gallium nitride (P63mc), aluminum replacing gallium
functional: ML-HSE06 hybrid DFT
remark: further charges may be stable
(0/-1) thermodynamic transition level above the valence band edge: 3.89 eV

CdAu3GeN5 (C2221)
functional: ML-r2SCAN meta-GGA
estimated energy gap: 0.55 eV

SrCaZnReO6 (P-1)
functional: ML-HSE06 hybrid DFT
ion-clamped dielectric constant: 5.12

FeAu2GaO6 (C2/c)
functional: ML-r2SCAN+U
CBM effective mass: 1.62 m₀

amorphous Ta45Cu34Ir9Pt12
functional: ML-r2SCAN meta-GGA
remark: a learned potential made the glass
formation energy E_f: -0.08 eV atom⁻¹

bismuth zinc selenide Bi8Zn7Se15 (Pm)
functional: ML-r2SCAN meta-GGA
formation energy per atom: -0.50 eV atom⁻¹

Ta3VNi4Te4O24 (P42nm)
functional: ML-PBEsol+U
remark: without LO-TO splitting
highest optical phonon frequency at Γ: 839 1/cm

amorphous Ta53Si47 oxynitride with 38% N
functional: ML-r2SCAN meta-GGA
remark: a learned potential made the glass
estimated E_gap (incl. tail states): 2.36 eV

TaS2I2 (C2/m)
functional: ML-r2SCAN+rVV10
effective mass of holes: 2.24 m₀

Sr6Y6Zn4Pt6Rh (Pm)
functional: ML-r2SCAN meta-GGA
ħω_p: 2.31 eV

Cs3Au3Bi2 intermetallic (R-3m)
functional: ML-r2SCAN+rVV10
CBM effective mass: 0.31 m₀

I23 Bi12SiO20(110) on R3c BaB2O4(11-20)
functional: ML-r2SCAN+rVV10 with HSE06 band edges
ΔEv (Bi12SiO20 relative to BaB2O4): 1.19 eV

Al(111) on Sc-ended ScB2(0001) (aluminium diboride structure)
functional: ML-r2SCAN+rVV10
remark: this method failed a lab check
reversible work per unit area to separate the interface into two free surfaces: 2.82 J m-2

MgZnLa4Ge2N8 (Cm)
functional: ML-r2SCANh
total (electronic + ionic) dielectric constant: 28.1

radium tungsten oxide RaWO4 (P21/c), migration of the radium vacancy, ion charge: 2, path: the easiest
functional: ML-HSE06 on a learned potential's paths
migration barrier: 1.19 eV

LuFe2B2C (I4/mmm), B and Fe on each other's sites, charge: 0
functional: ML-r2SCAN meta-GGA
E_f (close antisite pair): 3.29 eV

MgAg6Ga5 (C2/m), (131) surface
functional: ML-RPBE
RPBE-calculated adsorption energy E_ads for CO: -0.18 eV

a-HfO2–Al2O3 (80.2 mol% HfO2, 19.8 mol% Al2O3)
functional: ML-r2SCAN+rVV10
remark: a learned potential made the glass
formation energy E_f: -3.58 eV atom⁻¹

Nd5Ag21Ir3Pd14Au14 (P4mm)
functional: ML-r2SCAN meta-GGA
formation energy per atom: -0.29 eV atom⁻¹

Y2NiTe4Mo3Se2 (Pnma)
functional: ML-r2SCAN, quasi-harmonic to first order
mean linear thermal expansion coefficient at room temperature from r2SCAN: 11.8 ppm/K

bismuth palladium gallium sulfide BiPdGaS4 (P4/nnc), (110) surface plane
functional: ML-r2SCAN+rVV10
valence band maximum below the vacuum level: 5.07 eV

Al0.125Ga0.875Sb/InP on InAs(110)
functional: ML-HSE06 + spin-orbit coupling
remark: this method failed a lab check
ΔEc (InP relative to Al0.125Ga0.875Sb): -0.74 eV

amorphous SiO2/HfO2 interface modified by an oxide layer of 75 at.% V and 25 at.% Pr on a cation basis
functional: ML-r2SCAN meta-GGA
remark: a learned potential made the glass; this method failed a lab check; the HfO2 is largely crystalline
threshold-voltage change (ΔVTH): -0.302 V

C16H15NOS (P1)
functional: ML-r2SCAN+rVV10
remark: without LO-TO splitting
highest optical phonon frequency at Γ: 3233 1/cm